Y2PaNb6Te9 (P-1); ML-r2SCAN; CIE L* 71.2
La2Pt3Ga4Si (P-4m2); ML-r2SCAN; CIE L* 78.6
BaRhCuSi2 (I-4m2); ML-r2SCAN; CIE L* 70.7
MgGaIn (I4mm); ML-r2SCAN; CIE L* 95.1
PdSc8 (I4/mmm); ML-r2SCAN; CIE L* 75.0
Y3PtGa3Ge2 (P-62m); ML-r2SCAN; CIE L* 77.3
Hf2ZrInO (P4/mmm); ML-r2SCAN; CIE L* 77.8
ZrCo2C2 (I4/mmm); ML-r2SCAN; CIE L* 77.9
La4AlRu2 (R-3m); ML-r2SCAN; CIE L* 77.8
PdZn7Ag5 (Imm2); ML-r2SCAN; CIE L* 88.1
La2ScRu4Bi3 (P-4m2); ML-r2SCAN; CIE L* 75.3
Sr5Y10Rh3 (Pmma); ML-r2SCAN; CIE L* 76.7
Ca7LaY8Ga16 (R-3m); ML-r2SCAN; CIE L* 81.9
TaMnIrC (P63mc); ML-r2SCAN; CIE L* 79.0
Sr2Sc4P3O2 (I4/mmm); ML-r2SCAN; CIE L* 50.6
TcZrS2 (Cmce); ML-r2SCAN+rVV10; CIE L* 72.5
VRuPd (P4/nmm); ML-r2SCAN; CIE L* 85.3
Tc2SbGa3 (P3m1); ML-r2SCAN; CIE L* 72.3
Mg2Cu3Ga (R-3m); ML-r2SCAN; CIE L* 86.9
Sc3Al4Zn3In6Pd2 (Pbam); ML-r2SCAN; CIE L* 82.6
Ca7Co3N2 (Cmmm); ML-r2SCAN; CIE L* 69.1
Y3Si7Ni12Rh2Au3 (I-42m); ML-r2SCAN; CIE L* 77.7
Ti4TaIr5 (P21/m); ML-r2SCAN; CIE L* 79.3
SrRhSi3 (I4mm); ML-r2SCAN; CIE L* 78.5
AuSi5Se4 (I4/mmm); ML-r2SCAN; CIE L* 77.0
CrGe3 (Pm-3m); ML-r2SCAN; CIE L* 84.6
Mg7Ti2Mn4Rh4 (P-3m1); ML-r2SCAN; CIE L* 78.1
Hf3TiSi6Sn2 (P-1); ML-r2SCAN; CIE L* 78.5
Re2IrB6 (Pmmn); ML-r2SCAN; CIE L* 70.9
La8PdRh2 (C2/m); ML-r2SCAN; CIE L* 81.2
La3Rh4Sn2 (C2/m); ML-r2SCAN; CIE L* 76.7
MgAl4 (I4/m); ML-r2SCAN; CIE L* 95.1